Estimates, from a fitted model

Table 1. Selected properties of La<sub>2</sub>YSbO<sub>7</sub>. ML-estimated hardness: 8.5 gigapascals
Using H<sub>0.95</sub>Br<sub>0.05</sub>As<sub>2</sub>? Its ML-estimated H_V is 2.4 GPa.
Importantly, the ML-estimated indentation hardness of Tc3PdCl14 is 1.72 GPa.
Re: ML-estimated hardness of PrGa<sub>4</sub>
It's 1.59 GPa.